Sc2Ta2AlFeTe5O6 [P-31m] by ML-r²SCAN+rVV10 → predicted VBM–CBM gap 0.00 eV
amorphous Ga10As66Te24 by ML-r²SCAN+rVV10 (remark: a learned potential made the glass) → formation energy E_f 0.03 eV per atom
Sc3CuSi2 [Pnma] by ML-r²SCAN+rVV10 → enthalpy of formation -0.70 eV per atom
amorphous B58Si42 oxynitride with 57% N by ML-r²SCAN+rVV10 (remark: a learned potential made the glass) → formation energy E_f -1.64 eV per atom